These calculated values have been blurred a little, so none is exact

According to approximate HSE06, yttrium in place of one hafnium atom beside titanium substituting for hafnium in HfSiO4 (I41/amd) has a ε(-1/-2) − E_V of 4.21 eV.

According to approximate HSE06, a complex of B substituting for Si and substitutional P on the C site at nearest-neighbour separation in 4H-SiC (remark: B_Si–P_C(+1) can rearrange into a lower defect; B_Si–P_C(0) can rearrange into a lower defect; at or just beyond a band edge in HSE06) has a E(+1/0) − E_VBM of 0.29 eV.

According to approximate HSE06, a Cu atom at an interstitial site beside S at an O site in monoclinic HfO2 (remark: S_O–Cu_i(+7) may not be converged; S_O–Cu_i(+6) may not be converged; the host may rearrange around S_O–Cu_i(+7); a level of S_O–Cu_i may be missing) has a transition level for +7/+6 relative to the VBM of 0.25 eV.

At the approximate HSE06 level, Al on Zr's site next to C on O's site in HfZrO4 (Pc) (an ordered alloy) (remark: the host may rearrange around Al_Zr–C_O(+5); Al_Zr–C_O(+5) may not be converged) shows a +5/+3 thermodynamic level (from VBM) of 2.58 eV.

At the approximate HSE06 level, nitrogen at an oxygen site paired with a V_La vacancy in rhombohedral LaAlO3 (R-3c) shows a ε(-3/-4) − E_V of 2.83 eV.

At the approximate HSE06 level, Zn substituting for Al in wurtzite AlN shows a transition level above valence band (+1/0) of 0.08 eV.

At the approximate HSE06 level, fluorine on the oxygen site next to interstitial fluorine in monoclinic ZrO2 (P21/c) (remark: F_O–F_i can rearrange into a lower defect) shows a transition level for 0/-1 relative to the VBM of 5.01 eV.

At the approximate HSE06 level, the Mn_Ga-V_Ga pair in wurtzite GaN shows a ε(-1/-2) above the valence band maximum of 1.8 eV.

At the approximate HSE06 level, N at a site normally held by O directly beside substitutional Hf on the Al site in θ-Al2O3 shows a ε(+2/+1) above the valence band maximum of 0.51 eV.

At the approximate HSE06 level, silver in place of one cadmium atom in zinc-blende CdTe shows a 0/-1 ionization level above the VBM of 0.4 eV.

According to approximate HSE06, a nearest-neighbor pair of substitutional N on the O sublattice and a N_O substitution in α-quartz SiO2 (P3221) (remark: the host may rearrange around N_O–N_O(+2)) has a +2/+1 level relative to the VBM of 0.91 eV.

At the approximate HSE06 level, the first-neighbour pair formed by the F_O substitutional defect and N on the O sublattice in α-quartz GeO2 (P3121) (remark: the host may rearrange around F_O–N_O(+3); F_O–N_O(+3) may not be converged; F_O–N_O(+1) has rearranged away from the named sites) shows a E(+3/+1) − E_VBM of 0.35 eV.

According to approximate HSE06, a hafnium atom occupying a gallium site paired with a missing oxygen atom in β-Ga2O3 (remark: at or just beyond a band edge in HSE06) has a ε(+1/0) referenced to the valence band edge of 4.08 eV.

According to approximate HSE06, the Sb_Si-Zn_Si complex in silicon (remark: at or just beyond a band edge in HSE06) has a +1/0 charge-state transition energy above the VBM of -0.26 eV.

At the approximate HSE06 level, Mg on C's site next to Sn on C's site in diamond shows a +2/+1 level relative to the VBM of -0.38 eV.

At the approximate HSE06 level, O at a site normally held by As directly beside Zn substituting for Ga in zinc-blende GaAs (remark: the host may rearrange around O_As–Zn_Ga(-2); at or just beyond a band edge in HSE06) shows a transition level above valence band (0/-2) of 1.47 eV.